## Mg$_4$Rh$_3$Pt [No. 166]
ML-r2SCAN meta-GGA results
elastic constant (C33): 240 GPa